Estimated by a model fitted to DFT

estimated r2SCAN+rVV10 gives Co(0001) in contact with NaCl(001) (rock salt type) (remark: this method failed a lab check: a work of adhesion's change between two substrates) a work of separation of 0.49 J/m².

estimated r2SCAN+rVV10 gives Au(001) in contact with Ni2Si(100) (Co2Si type) (remark: this method has passed no lab check, and failed one on pairs that react) a work of separation of 2.68 J/m².

estimated r2SCAN+rVV10 predicts that a Ta2N(10-10) (P-31m)/SmRh(110) (Pm-3m) junction has a work of separation of 3.35 J/m².

estimated r2SCAN+rVV10 gives P-6m2 MoC(11-20) on I4/m CsAgO(110) (remark: this method failed a lab check: work of separation) a work of separation of 1.11 J/m².

estimated r2SCAN+rVV10 gives P212121 Ag2SiO3(011) on P42/mnm MgF2(100) a work of separation of 0.75 J/m².

estimated r2SCAN+rVV10 gives P6/mmm NbAu2(10-11) on Fm-3m Ir(111) a work of separation of 4.35 J/m².

estimated r2SCAN+rVV10 gives a PrMg2(110) (Fd-3m)/Ti5Si3(10-10) (P63/mcm) junction a work of separation of 2.71 J/m².

estimated r2SCAN+rVV10 predicts that a TaB(010) (Cmcm)/Ti3AlC2(0001) (P63/mmc) junction has a work of separation of 5.38 J/m².

estimated r2SCAN+rVV10 predicts that an Y2BiO2(001) (I4/mmm)/Pb2ZrTiO6(100) (I4mm) [perovskite (110)] junction (remark: this method failed a lab check: work of separation) has a work of separation of 2.41 J/m².

estimated r2SCAN+rVV10 predicts that a NiGe(101) (Pnma)/TlF3(101) (Pnma) junction (remark: this method failed a lab check: work of separation) has a work of separation of 2.72 J/m².

estimated r2SCAN+rVV10 gives R-3m Sr3V2O8(01-12) on R-3m Sr3P2O8(01-12) a work of separation of 1.99 J/m².

estimated r2SCAN+rVV10 predicts that a Mo2GaC(0001) (P63/mmc)/HoHg(111) (Pm-3m) junction has a work of separation of 3.46 J/m².

estimated r2SCAN+rVV10 gives Re(0001) in contact with SrVO3(110) (cubic perovskite type) (remark: this method has passed no lab check, and failed one on pairs that react) a work of separation of 1.63 J/m².

estimated r2SCAN+rVV10 predicts that Pbcn W2C(010) on Fm-3m Co(111) has a work of separation of 4.86 J/m².

estimated r2SCAN+rVV10 gives an YPt2(110) (Fd-3m)/YIr2(110) (Fd-3m) junction a work of separation of 4.45 J/m².

estimated r2SCAN+rVV10 predicts that an Ag(110) (Fm-3m)/SrN6(001) (Fddd) junction (remark: this method failed a lab check: work of separation) has a work of separation of 0.5 J/m².